compound & space group & system & functional & remark & result \\
\hline
Al4ZnCdSe8 & Pnnm & 300 K & ML-DFT (r2SCAN) & - & ω at 50% κph accumulation 28 1/cm \\
Sc2CoZn16 & R3m & - & ML-DFT (r2SCAN) & - & elastic constant C11 172 GPa \\
SrBi2O4 & C2/m & Bi vacancy, in the growth that favours it most & ML-r²SCAN with HSE06 band edges & further charges may be stable & defect formation energy at the valence band maximum (q = 0) 3.5 eV \\
Nb3Co8Ge6As5 & P-3m1 & - & ML-DFT (r2SCAN) & - & maximum ρλ over the transport axes 40 ×10⁻¹⁶ Ω m² \\